# Properties predicted by machine learning for possibly hypothetical materials

La2ScAlO6 (space group P21/c, no. 14), Ge dopant on a Sc site / ML-r²SCAN with HSE06 band edges (remark: further charges may be stable) / acceptor ionization energy (0/-) 4.73 eV
GaFeF6 (space group R-3, no. 148), Mg dopant on a Ga site / ML-r²SCAN with HSE06 band edges (remark: further charges may be stable) / acceptor ionization energy (0/-) 2.09 eV
CdAl4As4Se (space group R3m, no. 160), Co dopant on an Al site / ML-HSE06 (remark: further charges may be stable) / acceptor ionization energy (0/-) 0.40 eV
KHf2(AsO4)3 (space group R-3c, no. 167), antisite K on the Hf sublattice / ML-r²SCAN with HSE06 band edges (remark: further charges may be stable) / acceptor ionization energy (0/-) 1.69 eV
Sn2Sb2Te4S (space group P-3m1), F on Te's site / ML-r²SCAN+rVV10 with HSE06 band edges (remark: further charges may be stable) / acceptor ionization energy (0/-) 0.17 eV
Sr3Si2As4 (space group C2/c, no. 15), Ge dopant on an As site / ML-HSE06 (remark: further charges may be stable) / acceptor ionization energy (0/-) 0.78 eV
titanite-type CaAlTaO5, Li dopant on a Ca site / ML-r²SCAN with HSE06 band edges (remark: further charges may be stable) / acceptor ionization energy (0/-) 1.27 eV
CuAl3P2Se2 (space group P-4m2), C on P's site / ML-HSE06 (remark: further charges may be stable) / acceptor ionization energy (0/-) 0.11 eV
Sc2O3 (space group Pna21, no. 33), Be dopant on a Sc site / ML-HSE06 (remark: further charges may be stable) / acceptor ionization energy (0/-) 0.94 eV
LuTaO4 (space group C2/c, no. 15), Fe dopant on a Lu site / ML-r²SCAN with HSE06 band edges (remark: further charges may be stable) / acceptor ionization energy (0/-) 2.98 eV
AgCd2GaS4 (space group I-42m, no. 121), H at an interstitial site / ML-HSE06 (remark: further charges may be stable) / acceptor ionization energy (0/-) 2.06 eV
PN (space group P63mc, no. 186), Si dopant on a N site / ML-r²SCAN with HSE06 band edges (remark: further charges may be stable) / acceptor ionization energy (0/-) 1.60 eV